# Learned estimates of DFT results (not calculations)

1. hexagonal palladium gallium antimonide Pd6Ga2Sb in P-62m: ML-r2SCAN meta-GGA plasma frequency 4.9 eV
2. Fm-3m Na2O(111) grown on P63/mmc Li3P(0001), coincidence cell 2: ML-r2SCAN+rVV10 with HSE06 band edges valence band offset of Na2O with respect to Li3P -1.8 eV
3. rhombohedral intermetallic Sr2La3Sn in R-3m: ML-r2SCAN meta-GGA G-modulus 16 GPa
4. rhombohedral Co5 Ga10 Mn15 Rh8 V2 in R-3m: ML-r2SCAN meta-GGA plasma frequency 2.7 eV
5. a-In0.36Al0.26Sn0.22Si0.16O1.69: ML-r2SCAN meta-GGA (remark: a learned potential made the glass) ε_s 12
6. tetragonal As3 Ca3 Mg2 Pd3 Sr2 Zn2 in I41md: ML-r2SCAN meta-GGA heat of formation -0.9 eV/atom
7. cubic intermetallic YScPdAg in F-43m: ML-r2SCAN meta-GGA predicted band gap E_g 0.0 eV
8. a-HfO2 covered by AgIn: ML-r2SCAN meta-GGA (remark: a learned potential made the glass) unrelaxed work of separation 0.5 J/m2